Surrogate-model predictions

Formula & Functional & Work of separation [J/m²] \\
\hline
Ho(0001) grown on Hf2Si(211) & surrogate r²SCAN+rVV10 & 2.92 \\
P4/nmm HfSiS(001) on Im-3m V(111) & surrogate r²SCAN+rVV10 & 2.36 \\
W2C(101) grown on Mo(110) & surrogate r²SCAN+rVV10 & 5.02 \\
Ta(100) grown on Re(10-10) & surrogate r²SCAN+rVV10 & 5.36 \\